Rough figures, taken from calculations and perturbed at random

approximate HSE06 gives C on O's site next to C on O's site in polar orthorhombic HfO2 (remark: a level of C_O–C_O may be missing) a pair binding energy at total charge -4 of -0.68 eV. approximate HSE06 predicts that the 1NN complex of Nb occupying one Zr site with Ca substituting for Zr in monoclinic ZrO2 has a binding energy (positive if they attract) (Ca_Zr(-2) + Nb_Zr(+1) → Ca_Zr–Nb_Zr(-1)) of 0.32 eV. approximate HSE06 predicts that Sb substituting Si and migrating via a Si vacancy, q = +1 in SiC [F-43m] (3C, unpaired electrons: 2) has a migration energy (in all three dimensions) of 6.38 eV. approximate HSE06 predicts that a C_N substitution next to Si substituting for Al in wurtzite AlN [P63mc] has a +1/0 thermodynamic level (from VBM) of 0.71 eV.